Machine-learning estimates for known or invented materials (not simulated directly)

Task: estimate the ML-r2SCAN+rVV10 with HSE06 band edges result for ZrNCl monolayer in contact with TaSe2 (remark: this method failed a lab check).
Answer: Schottky barrier to the conduction band 0.99 eV

Q: What does ML-r2SCAN+rVV10 with HSE06 band edges give for monolayer WS2 on Ag(100) (remark: this method failed a lab check)?
A: The Schottky barrier to the conduction band is 0.49 eV.

Task: estimate the ML-r2SCAN+rVV10 with HSE06 band edges result for PtSe2 monolayer in contact with HfTe2 (remark: this method failed a lab check).
Answer: Schottky barrier to the conduction band 0.80 eV

Task: estimate the ML-r2SCAN+rVV10 with HSE06 band edges result for PtS2 monolayer in contact with HfTe2 (remark: this method failed a lab check).
Answer: Schottky barrier to the conduction band 0.68 eV

Q: What does ML-r2SCAN+rVV10 with HSE06 band edges give for MoSSe monolayer (Se side down) in contact with Ru(10-11) (remark: this method failed a lab check)?
A: The Schottky barrier to the conduction band is 0.98 eV.

Task: estimate the ML-r2SCAN+rVV10 with HSE06 band edges result for ZrNCl monolayer in contact with Pd(110) (remark: this method failed a lab check).
Answer: Schottky barrier to the conduction band 0.14 eV

Q: What does ML-r2SCAN+rVV10 with HSE06 band edges give for monolayer ZrS2 on Mo(111) (remark: this method failed a lab check)?
A: The Schottky barrier to the conduction band is 0.53 eV.

Q: What does ML-r2SCAN+rVV10 with HSE06 band edges give for HfS2 monolayer in contact with Sn(100) (remark: this method failed a lab check)?
A: The Schottky barrier to the conduction band is 0.28 eV.

Q: What does ML-r2SCAN+rVV10 with HSE06 band edges give for HfS2 monolayer in contact with NiTe2 (remark: this method failed a lab check)?
A: The Schottky barrier to the conduction band is 0.28 eV.

Task: estimate the ML-r2SCAN+rVV10 with HSE06 band edges result for PtS2 monolayer in contact with VN(100) (remark: this method failed a lab check).
Answer: Schottky barrier to the conduction band 0.65 eV

Task: estimate the ML-r2SCAN+rVV10 with HSE06 band edges result for arsenene monolayer in contact with Ca2N (remark: this method failed a lab check).
Answer: Schottky barrier to the conduction band 0.56 eV

Q: What does ML-r2SCAN+rVV10 with HSE06 band edges give for monolayer Sb2Te3 on Sb(01-12) (remark: this method failed a lab check)?
A: The Schottky barrier to the conduction band is -0.15 eV.